These calculated values have been blurred a little, so none is exact.

For the solute–vacancy pair binding energy (negative = repulsive) of the Ga–vacancy pair moving on the Rh sublattice in cubic Rh (Fm-3m, No. 225, fcc), approximate r2SCAN yields 0.09 eV.
In this work, the solute–vacancy pair binding energy (negative = repulsive) for Au migration by the vacancy mechanism in Ni (Fm-3m, fcc, on Ni's site, paired with a vacancy of Ni) at the approximate r2SCAN level is 0.21 eV.
Going by approximate r2SCAN, the solute–vacancy pair binding energy (negative = repulsive) for the Re–vacancy pair moving on the Mo sublattice in cubic Mo (Im-3m, No. 229, bcc) should be 0.20 eV.
At the approximate r2SCAN level, the solute–vacancy pair binding energy (negative = repulsive) for the Sn–vacancy pair moving on the Rh sublattice in cubic Rh (Fm-3m, No. 225, fcc) is 0.3 eV.
The predicted solute–vacancy pair binding energy (negative = repulsive) for the Mg–vacancy pair moving on the Cu sublattice in cubic Cu (Fm-3m, No. 225, fcc), using approximate r2SCAN, is 0.19 eV.
